# Output of a DFT surrogate for known or invented materials

| Formula | Space group | Theory | ε_s |
|---|---|---|---|
| monoclinic Mo4CdZnO14 | P2_1, monoclinic | ML-HSE06 hybrid DFT | 7.8 |
| trigonal NbAl3Sr3Ge2O14 | P321, trigonal | ML-r2SCAN meta-GGA | 12.3 |
| monoclinic Sr5Ba3Si16 | Pm, monoclinic | ML-r2SCAN meta-GGA | 19.6 |
| orthorhombic AlBe2PN4 | Pmn2_1, orthorhombic | ML-r2SCAN meta-GGA | 8.4 |
| cubic CsBr | Fm-3m, cubic | ML-r2SCAN and r2SCAN+rVV10 | 5.00 |
| orthorhombic RbV3O12S2 | Pbcm, orthorhombic | ML-r2SCANh | 8.6 |
| orthorhombic K2CuMn2S4H | Aem2, orthorhombic | ML-r2SCAN meta-GGA | 8.4 |
| Li3PSe4 | Pmn21 | ML-r2SCAN meta-GGA | 6.8 |
| tetragonal Ta2CdS6 | P4_2/mnm, tetragonal | ML-HSE06 hybrid DFT | 46.6 |
| monoclinic Mn3Ge2O10 | C2/m, monoclinic | ML-r2SCAN and HSE06 | 14.9 |
| Cs3Sr5As2P3O18 | Pnma | ML-r2SCANh | 9.1 |
| ErCu3Al4S12 | Im-3 | ML-r2SCAN+U and PBEsol+U | 27.1 |